Machine-learning estimates, not calculations

ML-predicted HSE06 hybrid DFT run on SnO2 (space group P4_2/mnm, no. 136), vanadium interstitial migration, rutile, q = +2 finished: migration barrier = 1 eV
ML-estimated HSE06 run on diamond cubic Si (space group Fd-3m), nearest-neighbor pair of a Co atom at an interstitial site and Re replacing a Si atom finished: binding energy (positive if they attract) (Re_Si(0) + Co_i(+1) → Re_Si–Co_i(+1)) = 0.49 eV
surrogate HSE06 run on hafnon, HfSiO4, Mn on Si's site next to interstitial Cu (remark: shallow levels aren't counted) finished: transition level above valence band (-1/-2) = 6.14 eV
ML-HSE06 run on α-quartz SiO2, interstitial F next to interstitial O (remark: shallow levels aren't counted) finished: E(0/-1) − E_VBM = 3.04 eV
ML-estimated HSE06 run on HfO2 (space group Pca21), Sn atom occupying a Hf site beside substitutional Lu on the Hf sublattice (remark: shallow levels aren't counted) finished: 0/-1 level, VBM-referenced = 0.65 eV
ML-estimated HSE06 run on beta-Si3N4 (space group P63/m), Hf_Si-Y_Si pair finished: association energy for Hf_Si(-1) + Y_Si(-1) → Hf_Si–Y_Si(-2) = -0.24 eV
ML-estimated r2SCAN run on Al2O3 (space group R-3c), Si substituting O and migrating via a O vacancy, q = 0, corundum finished: rate-limiting migration barrier = 3.73 eV
estimated HSE06 run on sinoite (Si2N2O), N on O's site next to S on O's site finished: complex binding energy, N_O(0) + S_O(0) → N_O–S_O(0) = 0.17 eV
surrogate HSE06 run on zinc-blende SiGe, nearest-neighbor pair of N in place of one Ge atom and Au replacing a Ge atom, an ordered alloy (remark: shallow levels aren't counted) finished: transition level for -1/-2 relative to the VBM = 0.95 eV
surrogate HSE06 run on litharge-type SnO, interstitial Br, q = +1 finished: kinetic barrier to long-range diffusion = 0.82 eV
surrogate HSE06 run on ZB GaAs, single Fe atom replacing Ga paired with an interstitial H atom at nearest-neighbour distance finished: fixed-charge binding energy for Fe_Ga(-1) + H_i(+1) → Fe_Ga–H_i(0) = 0.94 eV
estimated HSE06 run on cubic Y2O3 (space group Ia-3), single In atom replacing Y paired with an extra Be atom between lattice sites at nearest-neighbour distance finished: energy released by the reaction In_Y(0) + Be_i(+2) → In_Y–Be_i(+2) = 0.38 eV
ML-estimated HSE06 run on cubic ZnS, first-neighbour pair formed by one Ag atom in place of a host Zn atom and the As-on-S substitution (remark: shallow levels aren't counted) finished: E(0/-1) − E_VBM = 1.06 eV
ML-HSE06 run on bulk 2H-WS2, Cl on S's site next to Ga on S's site finished: binding energy (Fermi level at the valence band's top) = 0.08 eV
ML-predicted HSE06 run on fluorite CaF2, nearest-neighbor pair of an O interstitial and a C atom occupying a Ca site (remark: shallow levels aren't counted) finished: thermodynamic +3/+2 level above the valence band = 0.7 eV
ML-predicted HSE06 run on monoclinic ZrO2 (space group P21/c), Te_O-Y_Zr pair (remark: shallow levels aren't counted) finished: +1/-1 level, VBM-referenced = 2.14 eV
surrogate HSE06 run on 3C-SiC, substitutional As on the Si sublattice paired with substitutional Sb on the Si sublattice finished: Fermi-level-dependent binding energy at the conduction band's bottom = -0.48 eV
ML-predicted DFT-HSE06 run on wurtzite gallium nitride (space group P6_3mc), vanadium interstitial complexed with tellurium on the nitrogen site finished: pair binding energy (Te_N^{•} + vanadium_i^{•} -> (Te_N–vanadium_i)^{••}, positive means attraction) = -0.13 eV
ML-HSE06 run on rock-salt MgO, S_O-C_i complex (remark: shallow levels aren't counted) finished: +1/0 thermodynamic level (from VBM) = 3.36 eV
ML-HSE06 run on InGaZnO4 (space group P2/m), lutetium at an indium site next to an extra, interstitial oxygen atom, an ordered alloy (remark: shallow levels aren't counted) finished: transition level above valence band (0/-2) = 2.73 eV
surrogate HSE06 run on wurtzite AlN (space group P63mc), Ga at an Al site beside As on the N site finished: energy lowering upon pairing, As_N(0) + Ga_Al(0) → As_N–Ga_Al(0) = 0.14 eV
surrogate HSE06 run on β-Ga2O3, complex of Br substituting for O and P at a Ga site (remark: shallow levels aren't counted) finished: ε(+3/+1) referenced to the valence band edge = 2.94 eV
ML-predicted HSE06 run on zincite (ZnO), nearest-neighbour configuration of Li substituting for Zn and the N_i defect (remark: shallow levels aren't counted) finished: energy of the +1/0 transition above the valence band top = 1.11 eV
ML-predicted HSE06 run on zinc-blende ZnSe, complex of substitutional chlorine on the selenium sublattice and a Sn_Zn substitution finished: binding energy (positive if they attract) (between neutral defects) = 0.66 eV
surrogate HSE06 run on bulk hexagonal BN, complex of N at an interstitial site and Nb at a site normally held by B at nearest-neighbour separation finished: reaction energy gain for Nb_B(0) + N_i(-3) → Nb_B–N_i(-3) = 3.04 eV
surrogate HSE06 run on HfZrO4 (space group Pc), nearest-neighbor pair of a zirconium vacancy and strontium in place of one hafnium atom, an ordered alloy finished: binding energy evaluated at the host's own trapped hole's level = 1.21 eV
estimated HSE06 run on hexagonal La2O3, 1NN complex of P at a site normally held by O with one F atom in place of a host O atom finished: complex binding energy for total charge +2 = 0.07 eV
ML-estimated HSE06 run on bulk 2H-WSe2, nearest-neighbour pair of one Be atom in place of a host W atom and Sn on the W sublattice finished: neutral-state association energy = 0.63 eV
ML-estimated HSE06 run on diamond-cubic Ge (space group Fd-3m), Bi_Ge-Cr_i pair finished: binding energy of the +1 complex = 0.21 eV
ML-estimated HSE06 run on wurtzite BeO, Zn_Be substitutional defect next to one Cu atom in place of a host Be atom finished: energy released by the reaction Cu_Be(+1) + Zn_Be(+1) → Cu_Be–Zn_Be(+2) = -0.41 eV